A machine-learned model estimated all of the following values to approximate the stated functional; they are not calculations or measurements. Some random noise has been added.

In this work, the segregation energy (best interface site versus semiconductor bulk, negative values favour pile-up) for one Ga atom in place of a host Ge atom placed at the ZrNi2Ga-on-Ge(110) interface (remark: an idealized interface) at the ML-r2SCAN level is -0.47 eV.
For the Mn interstitial placed at the Nb3Ge-on-Ge(110) interface (remark: an idealized interface), the interfacial dopant segregation energy at the ML-r2SCAN level of theory is -3.6 eV.
According to ML-r2SCAN, the interface segregation energy (lowest-energy interface site minus semiconductor bulk site) for S occupying one Ge site in the interfacial region of V5Si3 (relaxed from COD 1539602)/Ge(001) (remark: an idealized interface) equals -3.5 eV.
For As at a site normally held by Si at the plane of contact between PtSi (MnP type) and SiGe(110) (remark: an idealized interface), ML-r2SCAN gives the interfacial segregation energy as -0.9 eV.
The interfacial segregation energy for P on the Si sublattice at the CaSi/Si(110) interface (remark: an idealized interface), according to ML-r2SCAN, is -1.15 eV.
If ML-r2SCAN is used for an interstitial Zn atom located at the Si(111)/Ir2Si (Co2Si type) boundary (remark: an idealized interface), the resulting dopant segregation energy is about -2.5 eV.
ML-r2SCAN bulk-to-interface segregation energy for Ga at a site normally held by Ge at the interface of Ge(001) with an overlayer of Au (fcc) (remark: an idealized interface): about -0.22 eV.
When an interface between Mo and Ge(110) containing interstitial Au (remark: an idealized interface) is treated with ML-r2SCAN, the segregation energy (minimum dopant energy over interface sites minus its energy within the semiconductor) is -2.9 eV.
The ML-r2SCAN value of the minimum segregation energy (interface minus semiconductor interior, at the most favourable site) for Al on the Ge sublattice at the interface of CoSi (FeSi type) on Ge(111) (remark: an idealized interface) is -1.20 eV.
This section concerns P at a site normally held by Ge placed at the Ti3Au (relaxed from COD 1510314)-on-Ge(110) interface (remark: an idealized interface), whose bulk-to-interface segregation energy in ML-r2SCAN is -2.1 eV.
[ML-r2SCAN] The solute segregation energy (energy with the dopant at its preferred interface site less that with it in the semiconductor) for PdSn4 on Si(110) with As at a site normally held by Si at the interface (remark: an idealized interface) is about -1.4 eV.
With exchange and correlation described by ML-r2SCAN, the bulk-to-interface transfer energy (dopant energy at the best interface site minus that in the semiconductor) for Sn on a host lattice site located at the SiGe(110)/LaGe boundary (remark: an idealized interface) is -0.67 eV.
In this work, the segregation energy (best interface site versus semiconductor bulk, negative values favour pile-up) for the ScPd3/Si(111) heterointerface hosting substitutional Ge (remark: an idealized interface) at the ML-r2SCAN level is 0.3 eV.
When one B atom in an interstitial position at the interface of Eu on Ge(001) (remark: an idealized interface) is treated with ML-r2SCAN, the bulk-to-interface transfer energy (dopant energy at the best interface site minus that in the semiconductor) is about -3.7 eV.
